The following values are all machine-learning estimates of the named functional's results, rather than calculations or measurements. Some random noise has been added.

Checked the ML-estimated HSE06 pair stabilization energy (energy saved by combining two neutral defects into a neutral complex) for the nearest-neighbour pair of one Hf atom in an interstitial position and the As-on-In substitution in zinc-blende InP and got 1.7 eV.
The ML-estimated HSE06 pair dissociation energy (energy needed to split the neutral pair into isolated neutral defects) for Ge substituting for Ti immediately neighbouring the In_Sr substitutional defect in tetragonal SrTiO3 is 0.14 eV.
Based on ML-estimated r2SCAN, the segregation energy (energy change on moving the dopant from inside the semiconductor to its most stable interface site) for interstitial Ag at the interface of Rh2Sn (relaxed from COD 1522864) on Si(111) (remark: an idealized interface) is estimated at about -2.18 eV.
For Mo(110)/polar orthorhombic hafnia-type ZrO2(210) with 3.4e14 N atoms per square centimetre between film and substrate (remark: not checked against measurements), the ML-estimated r2SCAN relaxed work of separation (impurity left on the energetically preferred surface) is 1.1 J/m2.
